# Machine-learning estimates for real and hypothetical materials (not simulated directly)

With ML-r2SCAN with HSE06's shift, we obtain for amorphous SiAlOxNy (Si:Al = 76:24, O:N = 86:14) (remark: a learned potential made the glass; this method failed a lab check) an estimated Tauc optical gap of 6.09 eV.

With ML-r2SCAN+rVV10 with HSE06 band edges, we obtain for a hexagonal rhenium (10-10)/orthorhombic Ca3SiO (100) stack (remark: this method failed a lab check) an Ec − EF at the interface of 0.63 eV.

With ML-r²SCAN, we obtain for a (0001) slab of Ag2Zr3B4 (R-3m) a specific surface energy of 0.87 J m⁻².

With ML-r2SCAN, from the Fermi surface, we obtain for indium(I) selenide (In2Se) (Cmcm) an average plasma frequency ωp of 4.04 eV.